Learned estimates of DFT results

Compound; Symmetry; Theory; Result
Mg2Rh5GeP2; P4/mbm; ML-DFT (r2SCAN); lowest plasmon energy ħω_pl 20.3 eV
triclinic RbZnSiO3(OH); P-1; ML-DFT (r2SCAN); predicted band-gap deformation potential dE_g/d ln V -3.06 eV
Immm Li2PdO2(001) on Fm-3m Li2Te(111); -; ML-r2SCAN+rVV10; shortest nearest-neighbour distance across the interface 1.91 Å
orthorhombic V2Ir3Pd; Cmmm; ML-DFT (r2SCAN); Curie–Weiss temperature 292 K
rhombohedral BaGeCr2O6; R3; ML-r2SCAN+U; valence-band separation E_v1 − E_v2 within the VBM spin channel 0.038 eV
monoclinic GeAl2Te2Se2; C2; ML-DFT (r2SCAN); r2SCAN band gap without spin-orbit coupling 1.40 eV
cubic LaPd3(110) on hexagonal TiB2(10-11); -; ML-r2SCAN+rVV10; contact potential difference Φ(film) − Φ(substrate) -0.36 eV
tetragonal V3FeAl2; P4mm; ML-DFT (r2SCAN); reflectance at 633 nm 54.1 %
trigonal Sr5Ti2Ge3O13; P-3m1; ML-hybrid DFT (HSE06); predicted band gap with SOC 1.70 eV
tetragonal Au2CuCo; I-4m2; ML-DFT (r2SCAN); luminous transmittance of a 10 nm thick film 24.2 %
rhombohedral MgPdF6(01-12) on rhombohedral MgB9N(10-11), lattice match 2; -; ML-r2SCAN+rVV10; shortest nearest-neighbour distance across the interface 1.39 Å
orthorhombic Na2Ba4Tc2O11; Amm2; ML-DFT (r2SCAN); valence-band separation E_v1 − E_v2 0.236 eV